1. CuMnGaS3 (space group Cm, no. 8): ML-DFT (r2SCAN) effective hole mass 1.3 m_0
2. BiAlSn6O16 (space group C2/m, no. 12): ML-DFT (r2SCAN) incompressibility 198 GPa
3. ThNiS2 (space group P4/nmm, no. 129): ML-DFT (r2SCAN) intrinsic resistivity at 300 K 61 μΩ-cm
4. ZnGaBRh6 (space group Fm-3m, no. 225): ML-DFT (r2SCAN) shear modulus G 90 GPa
5. MgTi6BeIr6Rh6 (space group Pmma): ML-DFT (r2SCAN) plasma frequency 3.5 eV
6. NbS2/1L SnSe contact: ML-r²SCAN+rVV10 with HSE06 band edges (remark: this method failed a lab check) electron barrier height 1.5 eV
7. Mg2Ga2O5 (space group R3m, no. 160), N at the O position (N(O)): an ML model of the study of a defect (r²SCAN, against HSE06's band edges) (remark: further charges may be stable) defect formation energy (DFE) with EF at the center of the band gap, under defect-favoring growth conditions 2.1 eV
8. Mg3BiAs2P (space group P63mc, no. 186), native P interstitial (P(i)): ML-r²SCAN+rVV10 with HSE06 band edges (remark: further charges may be stable) (+/0) thermodynamic transition level above the valence band edge 0.4 eV